# Estimates from a network trained on simulations for materials that may not exist (not calculations)

ML-r2SCAN with HSE06 band edges predicts that an YCu₂/β-Ga₂O₃ (-201) Schottky contact (remark: this method failed a lab check) has an n-type barrier height of -0.21 eV.
ML-r2SCAN with HSE06 band edges predicts that a Ti₃Au/AlN (10-10) Schottky contact (remark: this method failed a lab check) has an n-type barrier height of 2.39 eV.
ML-r2SCAN with HSE06 band edges gives a Cr/Si (110) Schottky contact, with Hf segregation (remark: this method failed a lab check) an n-type barrier height of 0.35 eV.
ML-r2SCAN with HSE06 band edges gives a Pd₃Pb/Si (110) Schottky contact, with Y segregation (remark: this method failed a lab check) an n-type barrier height of 0.53 eV.
ML-r2SCAN with HSE06 band edges gives a TaV₂/InGaP₂ (001) Schottky contact (remark: this method failed a lab check) an n-type barrier height of 0.84 eV.
ML-r2SCAN with HSE06 band edges gives a Ta/AlN (000-1) Schottky contact (remark: this method failed a lab check) an n-type barrier height of 1.71 eV.
ML-r2SCAN with HSE06 band edges gives a Hf₂Ni/AlP (001) Schottky contact (remark: this method failed a lab check) an n-type barrier height of 0.50 eV.
ML-r2SCAN with HSE06 band edges predicts that a Hf₅Ga₃/SiGe (110) Schottky contact (remark: this method failed a lab check) has an n-type barrier height of 0.55 eV.
ML-r2SCAN with HSE06 band edges gives a Ni₃Si/CdTe (110) Schottky contact (remark: this method failed a lab check) an n-type barrier height of 0.07 eV.
ML-r2SCAN with HSE06 band edges predicts that a Pt₇Cu/Si (111) Schottky contact (remark: this method failed a lab check) has an n-type barrier height of 0.66 eV.
ML-r2SCAN with HSE06 band edges gives a ScRh₃/Si (110) Schottky contact, with Mg segregation (remark: this method failed a lab check) an n-type barrier height of 0.56 eV.
ML-r2SCAN with HSE06 band edges gives a Sc₅Si₃/O-terminated diamond (110) Schottky contact (remark: this method failed a lab check) an n-type barrier height of 3.19 eV.
ML-r2SCAN with HSE06 band edges gives a NbNi₃/GaN (000-1) Schottky contact (remark: this method failed a lab check) an n-type barrier height of 1.03 eV.
ML-r2SCAN with HSE06 band edges gives IrSn2 on β-Ga2O3(100) (remark: this method failed a lab check) an n-type barrier height of 0.62 eV.
ML-r2SCAN with HSE06 band edges predicts that a CaSn₃/AlGaSb₂ (001) Schottky contact (remark: this method failed a lab check) has an n-type barrier height of 0.22 eV.
ML-r2SCAN with HSE06 band edges gives ScCu on Cd2SeTe(001) (remark: this method failed a lab check) an n-type barrier height of -0.18 eV.
ML-r2SCAN with HSE06 band edges gives a HfH₂/c-BN (001) Schottky contact (remark: this method failed a lab check) an n-type barrier height of 3.13 eV.
ML-r2SCAN with HSE06 band edges predicts that Tl on β-Ga2O3(010) (remark: this method failed a lab check) has an n-type barrier height of 0.87 eV.
ML-r2SCAN with HSE06 band edges gives an Ag₃Sn/Si (110) Schottky contact, with Ga segregation (remark: this method failed a lab check) an n-type barrier height of 0.69 eV.
ML-r2SCAN with HSE06 band edges predicts that Ti3Ir on 3C-SiC(001) (remark: this method failed a lab check) has an n-type barrier height of 0.22 eV.
ML-r2SCAN with HSE06 band edges gives a Nb₃Sn/InAlP₂ (001) Schottky contact (remark: this method failed a lab check) an n-type barrier height of 1.04 eV.
ML-r2SCAN with HSE06 band edges predicts that a Mo₅Si₃/GaN (000-1) Schottky contact (remark: this method failed a lab check) has an n-type barrier height of 0.42 eV.
ML-r2SCAN with HSE06 band edges gives a NiAs₂/Ge (100) Schottky contact (remark: this method failed a lab check) an n-type barrier height of 0.63 eV.
ML-r2SCAN with HSE06 band edges gives a Zr₅Te₄/SiGe (100) Schottky contact (remark: this method failed a lab check) an n-type barrier height of 0.61 eV.